Machine-learning estimates, not calculations

ML-estimated DFT-HSE06 run on monoclinic HfO2 (P21/c), vacancy of Hf next to interstitial Fe (remark: shallow levels aren't counted) finished: charge-state transition level (2+/+) referenced to the VBM = 1.39 eV